Approximate values: calculated results with some random noise added.

Entry for C replacing O adjacent to La replacing Zr (C_{O}–La_{Zr}) in ordered Hf0.5Zr0.5O2 (Pc, No. 7, an ordered alloy) (remark: the host may rearrange around C_O–La_Zr(+3)): approximate HSE06 hybrid DFT transition level below conduction band (+3/+1) = 3.0 eV.
With approximate r2SCAN+rVV10 with HSE06 band edges, the conduction offset (film less substrate) for R-3m YOF(0001) on Fm-3m NaH(100) is about -0.6 eV.
For reference, the approximate r2SCAN (Ansatz, on VASP's structure) shift of the electron barrier for Sn substituting for Si in atomic plane 4 of the interface between amorphous Ti0.50(Si,Ge)0.50 and Si0.5Ge0.5 (site 1, coordinated by 2 Ge and 2 Si, sample 13) is -0.09 eV.
In approximate HSE06 hybrid DFT, the binding energy (positive if they attract) (between neutral defects) associated with Sn replacing Hf adjacent to Ta replacing Hf (Sn_{Hf}–Ta_{Hf}) in baddeleyite-type HfO2 is 0.40 eV.
The approximate r2SCAN+rVV10 with HSE06 band edges number for the electron barrier of trigonal PtS2(0001) contacted by TiSi2(001) (Fddd) (remark: this method failed a lab check: a barrier's change between two metals on one substrate) is 0.9 eV.
Within approximate r2SCAN+rVV10, the unrelaxed work of separation for monolayer MoSSe (S side down) on RuAl(110) comes to 2.21 J/m².
In approximate r2SCAN meta-GGA, the segregation energy (from the interior of Ge) associated with Be in place of Ge or Si at the interface of Ge on Si(110) (0.8×10¹⁴ per cm²) is 0.15 eV.
Checked the approximate r2SCAN+rVV10 with HSE06 band edges electron barrier from the lower sheet into the upper for BiOCl/MoxW1−xSe2 (x = 0.5) bilayer and got -1.07 eV.
In approximate HSE06 hybrid DFT, the binding energy (positive if they attract) (Cl_O(-1) + v_O(-1) → Cl_O–v_O(-2)) associated with Cl on O's site next to a vacancy of O in alpha-Al2O3 (R-3c) (remark: the host may rearrange around Cl_O–v_O(-2); a lower state of Cl_O–v_O(-2) may be missing; the host may rearrange around Cl_O(-1)) is about 1.72 eV.
If you need the electron barrier from the lower sheet into the upper for LaOBr/YOBr bilayer, approximate r2SCAN+rVV10 with HSE06 band edges gives -0.34 eV.
According to approximate r2SCAN+rVV10 with HSE06 band edges, the conduction offset (film less substrate) for R-3m NaScO2(10-14) on Pm-3m LaAlO3(110) equals 1.71 eV.
If you need the energy relative to the main interface site (in place of Ga, in the interior of GaAs) for Sn replacing Al or Ga at the interface of AlAs grown on GaAs(001) (1.56×10¹⁴ per cm²), approximate r2SCAN meta-GGA gives about 0.01 eV.
Approximate r2SCAN+rVV10 with HSE06 band edges predicts the conduction offset (film less substrate) for monoclinic HfS3(001) deposited on cubic PbTe(100) to be about -0.06 eV.
